formula  space group  system  functional  ionization energy [eV]
Mg2Zn5Cd5O12  Pc  (032) surface  ML-r2SCAN meta-GGA  5.7
yttrium oxycarbonate  No. 63  (110) slab  ML-r2SCAN meta-GGA  6.8
MgBeGeSiN4  No. 7  (010) slab  ML-r2SCAN meta-GGA  5.4
TiAlTe3  No. 148  (0001) slab  ML-r2SCAN+U+rVV10  5.2
LaTa3O9  No. 11  (100) slab  ML-r2SCAN meta-GGA  6.9
BaCuBr3  No. 14  (100) slab  ML-r2SCAN+rVV10  5.2
KSb3S5  No. 14  (10-2) slab  ML-r2SCAN+rVV10  5.0
Cs2ZnO2  P21/c  (100) surface  ML-r2SCAN meta-GGA  2.4